formula  symmetry  case  theory  remark  result
Rb$_{3}$CaFe$_{2}$P$_{3}$O$_{12}$  R$\bar{3}$c, No. 167  -  ML-r²SCAN+U, with HSE06's ε∞  -  static dielectric constant 9
Bi$_{4}$Th$_{3}$Er$_{3}$As$_{4}$  I$\bar{4}$3d, No. 220  -  ML-r²SCAN+rVV10  -  formation energy -1.2 eV per atom
bilayer LaGeI  -  -  ML-r²SCAN+rVV10  this method failed a lab check  work of separation 0.23 J/m²
Cu$_{11}$O$_{12}$  C2/m, No. 12  -  ML-r²SCAN+U  -  plasma frequency 1.0 eV
Hf$_{2}$KBTe$_{2}$  P$\bar{3}$m1, No. 164  single Te ↔ Hf site swap, charge: 0  ML-r2SCAN  -  energy to exchange two nearby atoms 6.4 eV
Ca$_{7}$HgSi$_{8}$As$_{4}$P$_{12}$  P1, No. 1  -  ML-r²SCANh  -  estimated band gap 1.7 eV
rhodium vanadate (RhVO$_{4}$)  P2/c, No. 13  vanadium-site vacancy (v$_{\mathrm{V}}$)  ML-r²SCAN with HSE06 band edges  further charges may be stable  transition level above valence band (+1/0) 0.4 eV
β-Al$_{1.25}$In$_{0.5}$Ga$_{0.25}$O$_{3}$/β-Al$_{0.75}$In$_{0.5}$Ga$_{0.75}$O$_{3}$ interface, pseudomorphic on β-Ga$_{2}$O$_{3}$($\bar{2}$01)  -  -  an ML model of a dielectric-dependent hybrid with spin–orbit coupling  this method failed a lab check  hole barrier from the first layer into the second -0.2 eV
Al$_{3}$ZnAs$_{3}$S(010) slab  Pmn2$_{1}$, No. 31  -  ML-r2SCAN  -  ionization potential 5.4 eV
amorphous Sr53Sb47 oxynitride with 37% N  -  -  ML-r2SCAN  a learned potential made the glass  formation energy -1.8 eV/atom
CeAgVO5  C2/c  -  ML-r2SCAN  -  formation energy -2.5 eV per atom
HfCdAg$_{2}$O$_{4}$  C2/m, No. 12  -  ML-r2SCAN  -  estimated band gap 1.5 eV